Crystal; Symmetry; Method; Remark; Result
Sr3Ta2O7; I4/mmm; ML-r2SCAN+rVV10; -; bulk modulus 166 GPa
83ZnO-17Al2O3 glass (mol%); -; ML-r2SCAN+rVV10; a learned potential made the glass; density 4.7 g/cm³
amorphous Ta66Ga34 oxide; -; ML-r2SCAN+rVV10; a learned potential made the glass; Young's modulus 88 GPa
AgBe2AlTe4; I-42m; ML-hybrid DFT (HSE06); -; predicted band gap 2.4 eV